These calculated values have been blurred a little, so none is exact

monoclinic ZrO2 (No. 14), vacancy–H complex (V_Zr–H_i); approximate HSE (remark: the host may rearrange around v_Zr–H_i(-5); v_Zr–H_i(-5) may not be converged; at or just beyond a band edge in HSE06); (3-/5-) thermodynamic transition level above the valence band edge: 5.17 eV